Machine-learning estimates, not calculations

estimated r²SCAN+rVV10 predicts that a PtIn2(110) (Fm-3m)/CuGaSe2(110) (I-42d) junction (remark: this method failed a lab check: work of separation) has a separation work of 0.9 J/m².